Task: estimate the ML-DFT-r2SCAN result for melt-quenched amorphous Zr37Ni28Co22Cu13 (remark: a learned potential made the glass).
Answer: density 7.89 g/cm³